{"formula": "potassium bismuthate", "sg": "R-3", "xc": "ML-r2SCAN", "remark": "without LO-TO splitting", "highest phonon wavenumber at q = 0 (without LO–TO splitting) [cm⁻¹]": 569}
{"formula": "gallium nitride", "sg": "P63mc", "case": "C-on-N substitution (CN)", "xc": "ML-HSE06", "remark": "further charges may be stable", "(-1/0) acceptor level above the valence band [eV]": 0.81}
{"formula": "Ge6H6CuN8O4 (10-1)", "sg": "P21/c", "case": "from the bulk band edges", "xc": "ML-HSE06", "ionization potential (IP) [eV]": 6.94}
{"formula": "film of F-43m BN (100) on Fd-3m Si (111), fit 2", "xc": "ML-r2SCAN+rVV10 with HSE06 band edges", "hole barrier from BN into Si [eV]": -2.44}
{"formula": "Ge2TeSe", "sg": "R3m", "case": "Ca-on-Ge substitution (CaGe)", "xc": "ML-DD-RSH-CAM", "remark": "further charges may be stable", "(-1/0) acceptor level above the valence band [eV]": 0.31}
{"formula": "crystalline Rh3Cd/amorphous Al2O3", "xc": "ML-r2SCAN", "remark": "a learned potential made the glass", "unrelaxed interfacial separation energy per unit area [J m-2]": 1.12}
{"formula": "amorphous SiO2/HfO2 gate stack with 3.6×10¹⁴ cations/cm² in its 50% Al–50% Ti oxide dipole layer", "xc": "ML-r2SCAN", "remark": "a learned potential made the glass; this method failed a lab check; the HfO2 is largely crystalline", "Vt shift [V]": 0.081}
{"formula": "Y14ZnTe7RuAu7", "sg": "Cm", "xc": "ML-r2SCAN", "E_form [eV per atom]": -1.16}